* BiSn2Ir3Ta2Lu (space group I-4m2): ML-HSE06 with spin-orbit coupling predicted bandgap 0.88 eV
* Sc4Ti2Tl2Se2O15 (space group P1): ML-hybrid DFT (HSE06) predicted bandgap 3.73 eV
* Rh4La3SrO12 (space group Pm): ML-hybrid DFT (HSE06) predicted bandgap 0.03 eV
* In4GaAs5 (space group R3m): ML-hybrid DFT (HSE06) predicted bandgap 0.34 eV
* La2CrHfRh2O2 (space group P-4m2): ML-hybrid DFT (HSE06) predicted bandgap 0.00 eV
* RbSiH3S (space group P21/c): ML-hybrid DFT (HSE06) predicted bandgap 4.85 eV
* TiScGeN (space group P63mc): ML-hybrid DFT (HSE06) predicted bandgap 0.00 eV
* BaCa3GeN4 (space group Cm): ML-hybrid DFT (HSE06) predicted bandgap 2.12 eV
* Sm3MnGaS7 (space group P63): ML-G0W0 with spin-orbit coupling (remark: 4f levels left out) predicted bandgap 2.88 eV
* YZrSe3 (space group P-6c2): ML-hybrid DFT (HSE06) predicted bandgap 0.00 eV
* Zn2Sr2TeS3 (space group C2): ML-hybrid DFT (HSE06) predicted bandgap 2.79 eV
* VLi2O3 (space group C2/m): ML-hybrid DFT (HSE06) predicted bandgap 2.77 eV
* Ni3Ga2SrSe2O13 (space group P-1): ML-hybrid DFT (HSE06) predicted bandgap 3.70 eV
* LiBr6Cl2 (space group P21/c): ML-hybrid DFT (HSE06) predicted bandgap 1.29 eV
* Nb3CaS6 (space group P6322): ML-hybrid DFT (HSE06) predicted bandgap 0.00 eV
* Cr9V2Th4P6O36 (space group I-42m): ML-hybrid DFT (HSE06) predicted bandgap 2.81 eV